Estimates, from a fitted model

Table. ML-estimated ΔH_f [eV/atom].
NiCo8, -0.02
TbCl3O12, -0.64
Ti4Sn, -0.30
K9Cr2P5, -0.50
ScCoO3, -2.59
NaRbH2, -0.26
Li3TaSe4, -1.14
Ni0.73Zn0.27O, -1.39